Predictions of a model fitted to DFT for real and hypothetical materials

Within ML-r²SCAN+rVV10 shifted to the HSE06 gap, KAgScBr6 (space group C2, no. 5) is found to have an estimated absorption onset energy minus bandgap of 0.060 eV.
Within ML-r²SCAN+U+rVV10 shifted to the HSE06 gap, Cs2AgVCl6 (space group C2/m, no. 12) is found to have an estimated absorption onset energy minus bandgap of 0.139 eV.
Li2Ga2Te3S (space group C2, no. 5) was studied in ML-r²SCAN+rVV10 shifted to the HSE06 gap, where its estimated absorption onset energy minus bandgap equals 0.248 eV.
Within ML-r²SCAN shifted to the HSE06 gap, KEuTeWO8 (space group C2/m) is found to have an estimated absorption onset energy minus bandgap of 0.050 eV.